Learned estimates of DFT results for possibly hypothetical materials

Compound  Symmetry  Method  Result
tetragonal HfIn6Ni6O23Si3  I-4c2  ML-r2SCAN+U  effective mass of a hole (m*h) 8.2 m0
tetragonal AsBCa2N4  I-4  ML-r²SCAN  heat of formation -0.85 eV atom⁻¹